Surrogate-model predictions

We ran surrogate r2SCAN+rVV10 on P4/mmm MnAl(001) on Pnma CaSnO3(001) (remark: this method failed a lab check: work of separation) and found that its work of separation per unit area is 2.5 J m⁻².
We ran surrogate r2SCAN+rVV10 on bcc Mo(110) on cubic BeSe(100) (remark: this method failed a lab check: work of separation) and found that its work of separation per unit area is 1.84 J m⁻².
We ran surrogate r2SCAN+rVV10 on A15 Nb3Te(111) on hexagonal GaS(0001) (remark: this method failed a lab check: work of separation) and found that its work of separation per unit area is 1.01 J m⁻².
When tetragonal InBi(001) on hexagonal TiSe(10-10) is calculated with surrogate r2SCAN+rVV10, the work of separation per unit area is 0.46 J m⁻².
When cubic ScPd3(100) on rhombohedral KBrO3(11-20) is calculated with surrogate r2SCAN+rVV10 (remark: this method failed a lab check: work of separation), the work of separation per unit area is 3.89 J m⁻².
We ran surrogate r2SCAN+rVV10 on Chevrel-phase Mo3Te4(10-11) on fcc Co(100) and found that its work of separation per unit area is 1.7 J m⁻².
When I41/amd TaBO4(110) on I4/mmm K2UO4(001) is calculated with surrogate r2SCAN+rVV10, the work of separation per unit area is 0.4 J m⁻².
When Y(0001) on top of anti-CdI2-structured Nb2C(0001) is calculated with surrogate r2SCAN+rVV10 (remark: this method has passed no lab check, and failed one on pairs that react), the interface separation energy is 3.43 J m⁻².
We ran surrogate r2SCAN+rVV10 on CsCl-type TlCl(100) on tetragonal Ba2ZrO4(001) and found that its work of separation per unit area is 0.35 J m⁻².
When orthorhombic HfSi2(021) on perovskite KTaO3(110) is calculated with surrogate r2SCAN+rVV10 (remark: this method failed a lab check: work of separation), the work of separation per unit area is 1.14 J m⁻².
When Fm-3m Ir(111) on R-3c RhF3(01-12) is calculated with surrogate r2SCAN+rVV10 (remark: this method failed a lab check: work of separation), the work of separation per unit area is 1.48 J m⁻².
We ran surrogate r2SCAN+rVV10 on Ce(111) on top of α-MoB-structured WB(110) (remark: this method has passed no lab check, and failed one on pairs that react) and found that its interface separation energy is 3.44 J m⁻².
We ran surrogate r2SCAN+rVV10 on orthorhombic BaAg2(112) on fcc Cu(100) and found that its work of separation per unit area is 2.08 J m⁻².
We ran surrogate r2SCAN+rVV10 on hexagonal C(0001) on fluorite-type DyH2(111) and found that its work of separation per unit area is 0.75 J m⁻².
When Aem2 Ta3S2(010) on Cmcm ScGe(010) is calculated with surrogate r2SCAN+rVV10, the work of separation per unit area is 1.05 J m⁻².
We ran surrogate r2SCAN+rVV10 on cubic Fe(110) on orthorhombic CaH2(100) (remark: this method failed a lab check: work of separation) and found that its work of separation per unit area is 2.17 J m⁻².
We ran surrogate r2SCAN+rVV10 on hexagonal MnSb(10-10) on orthorhombic Co2Si(001) and found that its work of separation per unit area is 2.56 J m⁻².
When AuCu3-type TmIn3(111) on 4H SiC(0001)A is calculated with surrogate r2SCAN+rVV10 (remark: this method failed a lab check: work of separation), the work of separation per unit area is 3.58 J m⁻².
We ran surrogate r2SCAN+rVV10 on P42/mnm IrO2(100) on Fm-3m Co2MnGa(110) and found that its work of separation per unit area is 3.65 J m⁻².
When Cmcm ZrGe2(010) on P-43m Cu3TaS4(100) is calculated with surrogate r2SCAN+rVV10 (remark: this method failed a lab check: work of separation), the work of separation per unit area is 1.43 J m⁻².
When hexagonal AlB2(10-11) on NaCl-type ThGe(100) is calculated with surrogate r2SCAN+rVV10, the work of separation per unit area is 2.27 J m⁻².
When triclinic Nb2Se9(001) on hexagonal LaSeF(10-10) is calculated with surrogate r2SCAN+rVV10, the work of separation per unit area is 0.36 J m⁻².
When cubic MgAg(111) on tetragonal TiAl(001) is calculated with surrogate r2SCAN+rVV10, the work of separation per unit area is 2.87 J m⁻².
We ran surrogate r2SCAN+rVV10 on P63/mmc Zr(10-10) on Fd-3m HfW2(100) and found that its work of separation per unit area is 4.98 J m⁻².
We ran surrogate r2SCAN+rVV10 on Pnma BaI2(100) on Fm-3m KBr(100) and found that its work of separation per unit area is 0.18 J m⁻².
We ran surrogate r2SCAN+rVV10 on orthorhombic VB(010) on cubic ZrO2(111) (remark: this method failed a lab check: work of separation) and found that its work of separation per unit area is 2.55 J m⁻².
When rhombohedral Ti8C5(01-15) on orthorhombic KAs(001) is calculated with surrogate r2SCAN+rVV10 (remark: this method failed a lab check: work of separation), the work of separation per unit area is 1.04 J m⁻².
When P-62m Pd2Si(10-10) on Pmc21 AlGaN2(010) [wurtzite (10-10)] is calculated with surrogate r2SCAN+rVV10 (remark: this method failed a lab check: work of separation), the work of separation per unit area is 2.33 J m⁻².
We ran surrogate r2SCAN+rVV10 on rhombohedral TlBiS2(10-14) on tetragonal ZnF2(101) and found that its work of separation per unit area is 0.61 J m⁻².
We ran surrogate r2SCAN+rVV10 on trigonal PtSe2(0001) on orthorhombic CuTe(001) and found that its work of separation per unit area is 0.36 J m⁻².
We ran surrogate r2SCAN+rVV10 on Co(0001) on B-ended MgB2(0001) (aluminium diboride structure) (remark: this method has passed no lab check, and failed one on pairs that react) and found that its interface separation energy is 5.24 J m⁻².
We ran surrogate r2SCAN+rVV10 on α-V3S(110) on tetragonal ZnF2(110) (remark: this method failed a lab check: work of separation) and found that its work of separation per unit area is 1.34 J m⁻².